Calculated results with some random noise added

cubic Y2O3, N–vacancy complex (N_O–V_O); approximate HSE06; (2+/+) double donor level above the valence band 2.06 eV
low quartz (SiO2), N–Cu complex (N_O–Cu_i); approximate HSE06 (remark: the host may rearrange around N_O–Cu_i(-2)); (0/2−) transition level above the valence band 7.04 eV
β-Ga2O3 (C2/m), Fe–In complex (Fe_Ga–In_Ga); approximate HSE06; (+/0) donor level above the valence band 0.77 eV
wurtzite GaN (P63mc), Mn on Ga's site next to a vacancy of N; approximate HSE06; (2+/+) double donor level above the valence band 0.64 eV